Machine-learning estimates, not calculations

- baddeleyite (zirconia), lutetium–fluorine defect pair (Lu_Zr–F_i): ML-predicted HSE06 binding energy (positive if they attract) (Fermi level at mid-gap) 0.11 eV
- gallium nitride, chromium–nitrogen defect pair (Cr_i–N_i): ML-HSE06 binding energy (positive if they attract) (Cr_i(+1) + N_i(0) → Cr_i–N_i(+1)) 1.9 eV
- baddeleyite-type hafnium oxide, carbon–fluorine defect pair (C_Hf–F_O): estimated HSE06 binding energy (positive if they attract) (C_Hf(0) + F_O(+1) → C_Hf–F_O(+1)) 0.77 eV
- zinc oxide, chlorine–lithium defect pair (Cl_O–Li_i): estimated HSE06 binding energy (positive if they attract) (Cl_O(+1) + Li_i(+1) → Cl_O–Li_i(+2)) -0.43 eV
- alpha-alumina (#167), cobalt–oxygen defect pair (Co_i–O_i): estimated HSE06 binding energy (positive if they attract) (Co_i(+1) + O_i(-2) → Co_i–O_i(-1)) 1.49 eV
- rhombohedral lanthanum aluminate (#167), gallium–yttrium defect pair (Ga_Al–Y_La): ML-HSE06 binding energy (positive if they attract) (Fermi level at the valence band's top) -0.03 eV
- beta-silicon nitride, iodine–sodium defect pair (I_N–Na_i): ML-HSE06 binding energy (positive if they attract) (I_N(0) + Na_i(-1) → I_N–Na_i(-1)) 1.48 eV
- InGaZnO4 (P2/m), Hf on In's site next to Ti on In's site, an ordered alloy: surrogate HSE06 binding energy (positive if they attract) (between neutral defects) -0.12 eV